According to ML-r²SCAN+rVV10, the (0001) facet of trigonal AsNSr2Zn [No. 164] (from the bulk band edges) has an ionization potential of 2.5 eV.
At the ML-HSE level, the (001) facet of triclinic In2S3 (indium(III) sulfide) [No. 2] (from the bulk band edges) shows an ionization potential of 6.8 eV.
At the ML-HSE level, the (112) facet of tetragonal Al4FeOs [No. 141] (from the bulk band edges) shows an ionization potential of 4.7 eV.
According to ML-r²SCAN, the (10-11) facet of hexagonal LaGaO3 (lanthanum gallate) [No. 194] (from the bulk band edges) has an ionization potential of 5.2 eV.